A machine-learned model estimated all of the following values to approximate the stated functional; they are not calculations or measurements. Some random noise has been added.

The ML-predicted r2SCAN prediction for the best-site segregation energy of the Mo_i defect at the amorphous La2O3/Ge(001) interface (remark: an idealized interface; a learned potential made the glass) is -1.4 eV.
Going by ML-predicted r2SCAN, the bulk-to-interface segregation energy for TaB2 (AlB2 type) on Si(110) with an interstitial Al atom at the interface (remark: an idealized interface) should be about -2.3 eV.
For Re on Ge(110) with an interstitial Ta atom at the interface (remark: an idealized interface), the segregation energy (negative when the best interface site is more stable than a site inside the semiconductor) expected from ML-predicted r2SCAN is -3.0 eV.
For substitutional Bi at an interface site in the Rh2Ge/Si(001) stack (remark: an idealized interface), the interface segregation energy at the ML-predicted r2SCAN level of theory is -1.5 eV.
In the case of Ge occupying one Si site in the interfacial region of CuAl2/Si(001) (remark: an idealized interface), the interfacial dopant segregation energy from ML-predicted r2SCAN is -0.3 eV.
Method: ML-predicted r2SCAN; property: segregation energy (energy change on moving the dopant from inside the semiconductor to its most stable interface site); structure: interstitial Li at an interface site in the FeB4/SiGe(001) stack (remark: an idealized interface); value: -0.6 eV.
Q: What is the ML-predicted r2SCAN interface segregation energy for the ZrSi2 (C49)/SiGe(001) interface with a single Se atom replacing Si (remark: an idealized interface)? A: -2.16 eV.
For the segregation energy per dopant atom of one Sn atom in place of a host Si atom at the interface that Si(110) forms with Pt2Si (remark: an idealized interface), ML-predicted r2SCAN yields -0.72 eV.
In this work, the segregation energy per dopant atom for the B interstitial at the interface of Ge(110) with an overlayer of Hf2Au (remark: an idealized interface) at the ML-predicted r2SCAN level is about -3.88 eV.
Within the ML-predicted r2SCAN approximation, the segregation energy (final minus initial energy as the dopant leaves the semiconductor interior for the best interface site) for Sb substituting for Si located at the Si(001)/NiGe (MnP type) boundary (remark: an idealized interface) takes the value -0.56 eV.
